ML estimates (not simulated directly).

Calculations on Cd5MnS6 [C2/m] with ML-r2SCAN and HSE06 yield a static dielectric constant of 25.0.

With ML-DFT (r2SCAN), we obtain for Ta3O7F [Cm] a static dielectric constant of 31.9.